Surrogate-model predictions for materials that may not exist (not simulated directly):

With ML-r2SCAN meta-GGA, we obtain for Tl2ZnIn2Co6Sn (P31m) a plasmonic figure of merit −ε′/ε″ at 633 nm of 0.2.

With ML-r2SCAN meta-GGA, we obtain for N2Cl3Zn6 (P-62m) a plasmonic figure of merit −ε′/ε″ at 633 nm of 0.0.